To the reader: each result here is what a machine-learned model estimates the named functional would give, not a calculation or measurement. Some random noise has been added.

The value we adopt for the ML-predicted DFT-r2SCAN relaxed separation energy per unit area of the Pt(111)/CaF2(111) interface after the addition of O at a coverage of 0.85 ML (remark: not checked against measurements) is about 0.05 J m⁻².
System: the NiAl(110)/Ni2Si(210) interface after the addition of N at a dose of 1.0e15 cm^-2 (remark: not checked against measurements); functional: ML-predicted DFT-r2SCAN; work of separation: 1.9 J m⁻².
ML-predicted r²SCAN+rVV10 predicts the relaxed work of adhesion for Ag(111) in contact with Ti-terminated Ti2AlC(0001) across an interface containing C at 1.6 atoms per nm² (remark: this method has passed no lab check, and failed one on pairs that react) to be 2.9 J m⁻².
The interfacial work of separation obtained with ML-predicted r²SCAN+rVV10 for W(110) bonded to B-terminated W2B(001) with 6.5 F atoms per square nanometre in between (remark: this method has passed no lab check, and failed one on pairs that react) is about 0.9 J m⁻².
Our ML-predicted DFT-r2SCAN estimate of the work of adhesion (energy per area to part the interface into relaxed surfaces, leaving the impurity where the energy is lower) for Ni(111) on baddeleyite-structured ZrO2(111) with a sheet density of 5.1e14 Cl atoms per cm² trapped beneath the film (remark: not checked against measurements) is about 0.1 J m⁻².
In this work, the relaxed interfacial work of separation for NiAl(110) in contact with MgF2(100) across an interface containing 5.0 atoms/nm² of S (remark: not checked against measurements) at the ML-predicted DFT-r2SCAN level is about 0.1 J m⁻².
Modelling the Ir(111)-on-MgWO4(010) interface carrying B at 0.95 monolayer coverage (remark: this method failed a lab check: a work of adhesion's change between two substrates) with ML-predicted r²SCAN+rVV10, one finds that the work of adhesion (energy per area to part the interface into relaxed surfaces, leaving the impurity where the energy is lower) is about 1.6 J m⁻².
The ML-predicted r²SCAN+rVV10 separation energy per unit area (after relaxation, impurity kept on the side that minimizes the energy) for Cu(001) bonded to ZnO(10-10) with 7.0 S atoms per square nanometre in between (remark: this method failed a lab check: a work of adhesion's change between two substrates) is about 0.60 J m⁻².
For the relaxed work of adhesion of V2O5(001) coated with Cu(111), with 1.3e15 atoms/cm² of Si at the boundary (remark: not checked against measurements), ML-predicted DFT-r2SCAN yields 0.92 J m⁻².
For an overlayer of Ag(111) on B-terminated TaB2(0001) with 5.2e14 atoms/cm² of H at the buried interface (remark: not checked against measurements), we find the ML-predicted DFT-r2SCAN separation energy per unit area (after relaxation, impurity kept on the side that minimizes the energy) to be about 1.2 J m⁻².
For the Al(111)-on-LiF(001) interface carrying 9.2e14 atoms/cm² of B (remark: this method failed a lab check: a work of adhesion's change between two substrates), the impurity-modified work of separation expected from ML-predicted r²SCAN+rVV10 is 0.4 J m⁻².
The ML-predicted DFT-r2SCAN prediction for the separation energy per unit area (after relaxation, impurity kept on the side that minimizes the energy) of an overlayer of W(110) on MoN(10-11) with F at a dose of 1.3e15 cm^-2 at the buried interface (remark: not checked against measurements) is about 0.85 J m⁻².
System: the interface between Mo(110) and Sc2O3(110) containing 0.56 ML of O (remark: not checked against measurements); functional: ML-predicted DFT-r2SCAN; work of separation (relaxed, with the impurity staying on whichever surface gives the lower energy): 1.0 J m⁻².
Note that the ML-predicted DFT-r2SCAN relaxed work of separation (cost per unit area of detaching the film, with the impurity on the more favourable face) for the interface between In(101) and ZnO(11-20) containing 1.3e15 Ti atoms per square centimetre (remark: not checked against measurements) is about 1.1 J m⁻².
